Rough figures, taken from calculations and perturbed at random.

The approximate r2SCAN number for the solute-vacancy binding energy (positive if they attract) of Cu migration by the vacancy mechanism in Rh (Fm-3m, fcc, on Rh's site, paired with a vacancy of Rh) is 0.03 eV.
For the solute-vacancy binding energy (positive if they attract) of migration of the Ga_Ag–V_Ag pair in cubic Ag (Fm-3m, #225, fcc), approximate r2SCAN yields 0.04 eV.
In the approximate r2SCAN description of vacancy-mediated vanadium diffusion on the molybdenum sublattice in cubic Mo (Im-3m, #229, bcc), the solute-vacancy binding energy (positive if they attract) is -0.01 eV.
The approximate r2SCAN functional places the solute-vacancy binding energy (positive if they attract) for Ti migration by the vacancy mechanism in Ni (Fm-3m, fcc, on Ni's site, paired with a vacancy of Ni) at about 0.12 eV.
Evaluating the solute-vacancy binding energy (positive if they attract) for migration of the Ru_Pt–V_Pt pair in cubic Pt (Fm-3m, #225, fcc) (remark: The final single points moved r2SCAN's barrier by -0.27 eV, so it depends on the k-points, or on which electronic state a run finds) with approximate r2SCAN gives 0.05 eV.
The approximate r2SCAN prediction for the solute-vacancy binding energy (positive if they attract) of Ru migration by the vacancy mechanism in Mo (Im-3m, bcc, on Mo's site, paired with a vacancy of Mo) is 0.5 eV.
System: migration of the Ti_Nb–V_Nb pair in cubic Nb (Im-3m, #229, bcc); functional: approximate r2SCAN; solute-vacancy binding energy (positive if they attract): 0.18 eV.
For Mn migration by the vacancy mechanism in W (Im-3m, bcc, on W's site, paired with a vacancy of W), the solute-vacancy binding energy (positive if they attract) at the approximate r2SCAN level of theory is about 0.1 eV.
System: migration of the Au_Ni–V_Ni pair in cubic Ni (Fm-3m, #225, fcc); functional: approximate r2SCAN; solute-vacancy binding energy (positive if they attract): about 0.4 eV.
The value we adopt for the approximate r2SCAN solute-vacancy binding energy (positive if they attract) of migration of the Mg_Pt–V_Pt pair in cubic Pt (Fm-3m, #225, fcc) is about 0.00 eV.
In this work, the solute-vacancy binding energy (positive if they attract) for migration of the Re_Mo–V_Mo pair in cubic Mo (Im-3m, #229, bcc) at the approximate r2SCAN level is 0.17 eV.
Within approximate r2SCAN, the solute-vacancy binding energy (positive if they attract) for migration of the Ti_Cu–V_Cu pair in cubic Cu (Fm-3m, #225, fcc) comes to about 0.13 eV.
